Machine-learning estimates for materials that may not exist.

With ML-r2SCAN+rVV10, we obtain for non-crystalline Zn$_{14}$Ga$_{6}$Sb$_{14}$Te$_{66}$ (at.%) (remark: a learned potential made the glass) a formation energy of -0.12 eV/atom.
With ML-r2SCAN+rVV10, we obtain for non-crystalline (In$_{2}$O$_{3}$)$_{0.235}$(WO$_{3}$)$_{0.383}$(SnO$_{2}$)$_{0.383}$ (remark: a learned potential made the glass) a formation energy of -1.95 eV/atom.